Task: estimate the ML-r²SCAN shifted to the HSE06 gap result for SrP4O11 (Cmce).
Answer: birefringence at 589 nm 0.0248

Q: What does ML-r²SCAN+rVV10 give for CaInAlS4 (No. 100)?
A: The longitudinal sound speed is 4.71 km/s.